According to ML-r2SCAN+rVV10, Pd(111) on Si-ended CoSi(111) (FeSi structure) (remark: this method failed a lab check) has an ideal work of separation (W_sep) of 3.86 J m⁻².
At the ML-r2SCAN+rVV10 level, Pb(111) in contact with W-terminated WC(0001) (remark: this method failed a lab check) shows an ideal work of separation (W_sep) of 2.39 J m⁻².
According to ML-r2SCAN+rVV10, Ir(111) in contact with TiC(001) (remark: this method failed a lab check) has an ideal work of separation (W_sep) of 3.60 J m⁻².
At the ML-r2SCAN+rVV10 level, TiAl(101) in contact with C54-type TiSi2(010) (remark: this method failed a lab check) shows an ideal work of separation (W_sep) of 3.40 J m⁻².
According to ML-r2SCAN+rVV10, Pd(111) in contact with Ni2Si(101) (remark: this method failed a lab check) has an ideal work of separation (W_sep) of 3.97 J m⁻².
At the ML-r2SCAN+rVV10 level, Sb(0001) in contact with zinc blende-type BN(110) (remark: this method failed a lab check) shows an ideal work of separation (W_sep) of 0.28 J m⁻².
According to ML-r2SCAN+rVV10, Ga(010) in contact with LiF(001) (remark: this method failed a lab check) has an ideal work of separation (W_sep) of 0.20 J m⁻².
According to ML-r2SCAN+rVV10, Cu3Au(111) in contact with Y2Si2O7(110) (remark: this method failed a lab check) has an ideal work of separation (W_sep) of 0.85 J m⁻².
According to ML-r2SCAN+rVV10, CoAl(110) on In2O3(110) (bixbyite structure) (remark: this method failed a lab check) has an ideal work of separation (W_sep) of 2.04 J m⁻².
According to ML-r2SCAN+rVV10, Zn(0001) in contact with Mo-terminated MoC(0001) (remark: this method failed a lab check) has an ideal work of separation (W_sep) of 3.10 J m⁻².
At the ML-r2SCAN+rVV10 level, Tl(0001) on In2O3(110) (bixbyite structure) (remark: this method failed a lab check) shows an ideal work of separation (W_sep) of 1.03 J m⁻².
According to ML-r2SCAN+rVV10, K(110) in contact with Ta2C(01−11) (remark: this method failed a lab check) has an ideal work of separation (W_sep) of 0.92 J m⁻².